Surrogate-model predictions

Cu2O [Pn-3m], interstitially diffusing Mn in charge state +1, cuprite
functional: ML-HSE06
rate-limiting migration barrier: 0.54 eV